Estimated by a model fitted to DFT

SrZrO$_3$(100) (Pm-3m)/BiOF(001) (P4/nmm)
functional: ML-predicted r2SCAN+rVV10
work of separation (WoS): 0.89 J m-2

BeTe(111)B (F-43m)/CeO$_2$(111) (Fm-3m)
functional: ML-predicted r2SCAN+rVV10
work of separation (WoS): 1.08 J m-2